- Sm2SeF4 (space group R-3m): ML-DFT (r2SCAN) cohesion energy calculated with SO coupling 5.95 eV per atom